# Values estimated by a neural network for real and hypothetical materials

La2MnC2 [C2/m] by ML-r2SCAN => plasma frequency 1.7 eV
Fe14Re3Sn14Ru6 [Pmm2] by ML-r2SCAN => plasma frequency 2.2 eV
La2Ni16Cu [R3m] by ML-r2SCAN => plasma frequency 2.7 eV
Ti2BiSe2 [R-3m] by ML-r²SCAN+rVV10 => plasma frequency 3.2 eV